Machine-learning estimates, not calculations

1. Fm-3m Pd(111) on Cmcm YGe(001): estimated r²SCAN+rVV10 work of separation (WoS) 3.48 J/m^2